1. As2 Cs1 O8 Sb1 (P$\bar{3}$, #147): ML-r²SCAN effective mass of a hole (m*$_{h}$) 5 mₑ
2. B1 Ca6 O12 Pt1 Y2 (P2$_{1}$/m, #11): ML-r²SCAN effective mass of a hole (m*$_{h}$) 12 mₑ
3. Co1 Cu1 O12 V4 (P1, #1): ML-r2SCAN+U+rVV10 effective mass of a hole (m*$_{h}$) 14 mₑ
4. F10 Ho1 K5 Li2 (Pnma, #62): ML-r²SCAN effective mass of a hole (m*$_{h}$) 19 mₑ
5. Al15 In1 Se8 Si10 Te12 Y6 (C2, #5): ML-r²SCAN effective mass of a hole (m*$_{h}$) 1.1 mₑ
6. C$_{8}$H$_{13}$N$_{2}$O$_{5}$P (Pc, #7): ML-r2SCAN+rVV10 effective mass of a hole (m*$_{h}$) 8 mₑ
7. H6 Li1 Rb2 Rh1 (P$\bar{3}$m1, #164): ML-r²SCAN effective mass of a hole (m*$_{h}$) 29 mₑ
8. Bi1 O2 Rb1 (R$\bar{3}$m, #166): ML-r²SCAN effective mass of a hole (m*$_{h}$) 1.6 mₑ
9. Au3 Fe4 La1 O12 (Im$\bar{3}$, #204): ML-r2SCAN+U effective mass of a hole (m*$_{h}$) 2.2 mₑ
10. Cu1 H1 O4 Sb1 (Imma, #74): ML-r²SCAN effective mass of a hole (m*$_{h}$) 5 mₑ
11. S1 Se5 Sr6 (C2/m, #12): ML-r2SCAN+rVV10 effective mass of a hole (m*$_{h}$) 0.8 mₑ
12. Ag1 Al1 Nb4 O12 (Fddd, #70): ML-r²SCAN effective mass of a hole (m*$_{h}$) 7 mₑ
13. Ra2 S4 Sn1 Sr1 (Imma, #74): ML-r2SCAN+rVV10 effective mass of a hole (m*$_{h}$) 1.1 mₑ
14. Mg9Mn3Se2S10 (Pna21): ML-r²SCAN effective mass of a hole (m*$_{h}$) 4 mₑ
15. Al6 Fe2 La6 S21 Sr1 (C2/m, #12): ML-HSE06 with spin-orbit coupling where it matters, averaged at 300 K, over all directions HSE06 mean hole effective mass m$_{h}$* 13 mₑ
16. As4 Ca5 Sr1 (C2/m, #12): ML-r2SCAN+rVV10 effective mass of a hole (m*$_{h}$) 0.5 mₑ
17. O7 Pd1 Rb4 Si2 (P$\bar{1}$, #2): ML-r²SCAN effective mass of a hole (m*$_{h}$) 14 mₑ
18. Na4 Pu1 Se6 Si2 (C2, #5): ML-r²SCAN effective mass of a hole (m*$_{h}$) 9 mₑ
19. Rb2AgRuCl6 (Fm-3m): ML-r2SCAN+rVV10 effective mass of a hole (m*$_{h}$) 2.7 mₑ
20. β1-potassium hexafluorouranate(IV): ML-r2SCAN+U effective mass of a hole (m*$_{h}$) 38 mₑ
21. Cl1 F1 Ra1 (P4/nmm, #129): ML-r2SCAN+rVV10 effective mass of a hole (m*$_{h}$) 3 mₑ
22. Mo15 O48 V1 Y16 (P$\bar{1}$, #2): ML-r2SCAN+U effective mass of a hole (m*$_{h}$) 9 mₑ
23. AlIrBr6 (C2): ML-r2SCAN+rVV10 effective mass of a hole (m*$_{h}$) 2.0 mₑ
24. As2 Sr6 Te3 (R$\bar{3}$c, #167): ML-r2SCAN+rVV10 effective mass of a hole (m*$_{h}$) 0.7 mₑ